Approximate values from a learned model for materials that may not exist (not calculations):

orthorhombic LiRa3Zr5Ta3O21 (space group No. 36) / ML-DFT (r2SCAN) / atomic volume 14 Å³/atom
orthorhombic La4HgS2 (space group No. 63) / ML-DFT (r2SCAN) / atomic volume 30 Å³/atom
V6TiAl (space group Pm-3) / ML-DFT (r2SCAN) / atomic volume 14 Å³/atom
triclinic InWO4(OH) (space group No. 2) / ML-HSE06+D3 / atomic volume 12 Å³/atom
trigonal FrY(SeO4)2 (space group No. 147) / ML-DFT (r2SCAN) / atomic volume 20 Å³/atom
orthorhombic MgZn3TeS3 (space group No. 53) / ML-r²SCAN+rVV10 / atomic volume 23 Å³/atom
rhombohedral In9Ag5As6Pd6S14 (space group No. 148) / ML-DFT (r2SCAN) / atomic volume 21 Å³/atom
K2YCeSe4 (space group P2/m) / ML-r²SCAN+rVV10 / atomic volume 30 Å³/atom
orthorhombic La3Ni4Sn4 (space group No. 71) / ML-DFT (r2SCAN) / atomic volume 23 Å³/atom
orthorhombic La3Au (space group No. 63) / ML-DFT (r2SCAN) / atomic volume 33 Å³/atom
monoclinic Sc2TiO5 (space group No. 12) / ML-DFT (r2SCAN) / atomic volume 12 Å³/atom
Rb4UPa3Ir6Rh2 (space group P-1) / ML-r²SCAN+rVV10 / atomic volume 26 Å³/atom